Surrogate-model predictions

Q: What does ML-r²SCAN+rVV10 give for a film of Ir₄Si₅ (001) on Ag₂F (011̄1)?
A: The work of separation is 2.42 J/m².

Task: estimate the ML-r²SCAN+rVV10 result for a Ru (0001)/Co2Si-type Ni₂Si (100) stack (remark: this method has passed no lab check, and failed one on pairs that react).
Answer: work of separation 4.38 J/m²

Q: What does ML-r²SCAN+rVV10 give for a film of BaAgSb (0001) on ZnSnF₆ (011̄2)?
A: The work of separation is 0.78 J/m².

Task: estimate the ML-r²SCAN+rVV10 result for a film of CoPt (001) on ZnTe (100) (remark: this method failed a lab check: work of separation).
Answer: work of separation 2.09 J/m²

Q: What does ML-r²SCAN+rVV10 give for a film of ZrSiS (001) on TbZn (100)?
A: The work of separation is 2.36 J/m².

Task: estimate the ML-r²SCAN+rVV10 result for P63mc BeO(11-20) on Pnnm CaCl2(100).
Answer: work of separation 0.35 J/m²

Task: estimate the ML-r²SCAN+rVV10 result for a film of BeTe (111)B on CeO₂ (111).
Answer: work of separation 1.08 J/m²

Task: estimate the ML-r²SCAN+rVV10 result for C2/c BiO2(100) on Pnma GdGaO3(001).
Answer: work of separation 1.22 J/m²

Task: estimate the ML-r²SCAN+rVV10 result for a film of Pa (101) on Si (100) (remark: this method failed a lab check: work of separation).
Answer: work of separation 3.2 J/m²

Task: estimate the ML-r²SCAN+rVV10 result for Pm-3m VTc(110) on P63/mmc Hf(10-10).
Answer: work of separation 4.64 J/m²

Q: What does ML-r²SCAN+rVV10 give for a film of AlB₂ (101̄1) on Li₃P (101̄0) (remark: this method failed a lab check: work of separation)?
A: The work of separation is 0.82 J/m².

Task: estimate the ML-r²SCAN+rVV10 result for a film of YGe₃ (010) on Sb₂AsS₂ (201̄) (remark: this method failed a lab check: work of separation).
Answer: work of separation 1.57 J/m²

Task: estimate the ML-r²SCAN+rVV10 result for Fm-3m AcH2(111) on C2/m Ni3Sn4(100).
Answer: work of separation 1.97 J/m²

Q: What does ML-r²SCAN+rVV10 give for a film of Pd₂B (101) on CrB (021)?
A: The work of separation is 4.6 J/m².

Task: estimate the ML-r²SCAN+rVV10 result for a film of TiW (100) [bcc (100)] on Si (100) (remark: this method failed a lab check: work of separation).
Answer: work of separation 3.8 J/m²

Task: estimate the ML-r²SCAN+rVV10 result for a film of PrCd (110) on Cu₃Sn (100).
Answer: work of separation 2.14 J/m²